Q: What does ML-r2SCAN+rVV10 with HSE06 band edges give for Rh (111) on an orthorhombic perovskite-type CaZrO3 (001) substrate?
A: The electron injection barrier is 2.3 eV.

Q: What does an ML model of the study of adsorption in HSE06 (starting from r2SCAN's structures) give for the (2-1-11) surface of Na4Al3BSe4S4 in P-31m?
A: The DFT-HSE06 adsorption energy of atomic nitrogen is 1.5 eV.